Surrogate-model predictions

{"formula": "4H-silicon carbide", "case": "F_{C}–Cl_{C} center", "xc": "ML-predicted HSE", "binding energy (positive if they attract) (between neutral defects) [eV]": 1.91}
{"formula": "IGZO", "sg": "P2/m", "case": "La_{In}–B_{In} center, an ordered alloy", "xc": "surrogate HSE", "binding energy (positive if they attract) (between neutral defects) [eV]": 0.41}
{"formula": "cubic calcium fluoride", "case": "Na_{i}–Mn_{i} center", "xc": "ML-estimated HSE", "binding energy (positive if they attract) (Fermi level at mid-gap) [eV]": -0.25}
{"formula": "MgO", "sg": "Fm-3m", "case": "Al on Mg's site next to interstitial O", "xc": "ML-HSE", "binding energy (positive if they attract) (Al_Mg(+1) + O_i(0) → Al_Mg–O_i(+1)) [eV]": 0.09}
{"formula": "alpha-quartz silica", "sg": "P3_221", "case": "Li_{i}–Li_{i} center", "xc": "estimated HSE", "binding energy (positive if they attract) (Li_i(-1) + Li_i(+1) → Li_i–Li_i(0)) [eV]": 2.42}
{"formula": "beta-Ga2O3", "sg": "C2/m", "case": "In on Ga's site next to Zn on Ga's site", "xc": "estimated HSE", "binding energy (positive if they attract) (In_Ga(0) + Zn_Ga(+1) → In_Ga–Zn_Ga(+1)) [eV]": 0.01}
{"formula": "zircon (ZrSiO4)", "case": "Be_{i}–Ta_{Zr} center", "xc": "ML-predicted HSE", "binding energy (positive if they attract) (Ta_Zr(0) + Be_i(+2) → Ta_Zr–Be_i(+2)) [eV]": 0.34}
{"formula": "hexagonal La2O3", "sg": "P-3m1", "case": "Cl on O's site next to interstitial O", "xc": "ML-estimated HSE", "binding energy (positive if they attract) (between neutral defects) [eV]": 2.48}
{"formula": "C-type scandia", "case": "Hf_{Sc}–C_{Sc} center", "xc": "ML-HSE", "binding energy (positive if they attract) (C_Sc(+2) + Hf_Sc(+1) → C_Sc–Hf_Sc(+3)) [eV]": -0.01}
{"formula": "beta-silicon nitride", "case": "pair made of vanadium at an interstitial site and a Te atom occupying a N lattice site", "xc": "ML-HSE", "binding energy (positive if they attract) (Te_N(+1) + vanadium_i(+2) → Te_N–vanadium_i(+3)) [eV]": -0.95}
{"formula": "diamond (carbon)", "case": "Fe_{i}–P_{C} center", "xc": "ML-predicted HSE", "binding energy (positive if they attract) (between neutral defects) [eV]": 1.75}
{"formula": "monoclinic hafnia", "case": "Si_{Hf}–Sc_{Hf} center", "xc": "surrogate HSE", "binding energy (positive if they attract) (Sc_Hf(+1) + Si_Hf(+1) → Sc_Hf–Si_Hf(+2)) [eV]": 0.48}